Estimates for ideal, clean interfaces

compound & method & remark & W_sep [J m-2] \\
\hline
I41md TaP(001) on P-421m BaS3(001) & ML-predicted r2SCAN+rVV10 & this method failed a lab check: work of separation & 3.14 \\
Pm-3m ScAl3(110) on P4/mmm TiAl(101) & ML-predicted r2SCAN+rVV10 & - & 2.57 \\
Tl(0001) on WSi2(101) (molybdenum disilicide structure) & ML-predicted r2SCAN+rVV10 & this method has passed no lab check, and failed one on pairs that react & 1.45 \\
film of α-Al(110) on cubic CeO₂(110) & ML-predicted r2SCAN+rVV10 & this method failed a lab check: work of separation & 2.49 \\
film of WC-type MoP(0001) on rhombohedral MoB₂(011̄2) & ML-predicted r2SCAN+rVV10 & - & 4.71 \\
I41/amd WB(001) on F-43m AlSb(110) & ML-predicted r2SCAN+rVV10 & this method failed a lab check: work of separation & 1.64 \\
Pm-3m ScAl3(111) on Pm-3m BaMoO3(100) & ML-predicted r2SCAN+rVV10 & - & 2.23 \\
Fm-3m NaBr(110) on F-43m CuI(110) & ML-predicted r2SCAN+rVV10 & - & 0.51 \\
film of tetragonal CuGaTe₂(110) on orthorhombic BaMgF₄(010) & ML-predicted r2SCAN+rVV10 & - & 0.38 \\
interface between Rh(001) and CaO(110) (rock salt structure) & ML-predicted r2SCAN+rVV10 & this method failed a lab check: a work of adhesion's change between two substrates & 1.77 \\
film of monoclinic Ga₂O₃(100) on orthorhombic SrZrO₃(010) & ML-predicted r2SCAN+rVV10 & - & 1.83 \\
interface between Ir(111) and N-terminated Ti₃AlN(001) (antiperovskite structure) & ML-predicted r2SCAN+rVV10 & this method has passed no lab check, and failed one on pairs that react & 4.63 \\